Machine-learning estimates, not calculations

crystal, method, remark, work of separation [J/m²]
P6/mmm YbSi2(10-11) deposited on P63/mmc Tm(10-11), surrogate r2SCAN+rVV10, -, 2.47
Im-3m Fe(111) deposited on I4/mcm CuAl2(110), surrogate r2SCAN+rVV10, -, 3.75
Ca(111)/anti-rutile-structured Ti2N(101) interface, surrogate r2SCAN+rVV10, "this method has passed no lab check, and failed one on pairs that react", 1.76
Pt(001)/zabuyelite-structured Li2CO3(001) interface, surrogate r2SCAN+rVV10, this method failed a lab check: a work of adhesion's change between two substrates, 0.53
P4/mmm NbIr(101) deposited on P-6m2 WC(11-20), surrogate r2SCAN+rVV10, -, 5.27
P-62m Pd2Si(10-10) deposited on I4/mcm Zr2Si(101), surrogate r2SCAN+rVV10, -, 3.62
P6/mmm YGa2(10-11) deposited on Pnma Cr3C2(001), surrogate r2SCAN+rVV10, -, 3.43
Immm V3B4(001) on Fd-3m LiZn(100), surrogate r2SCAN+rVV10, -, 3.55
Pm-3m Pd3Sn(111) deposited on P63/mmc InGaO3(0001), surrogate r2SCAN+rVV10, this method failed a lab check: work of separation, 1.18
CoAl(110)/W-terminated tungsten carbide-structured WC(0001) interface, surrogate r2SCAN+rVV10, "this method has passed no lab check, and failed one on pairs that react", 4.86
Hf(0001)/fluorite-structured PbF2(111) interface, surrogate r2SCAN+rVV10, this method failed a lab check: a work of adhesion's change between two substrates, 2.48
Pbcn Mo2C(111) on Pm-3m MgPd(110), surrogate r2SCAN+rVV10, -, 2.9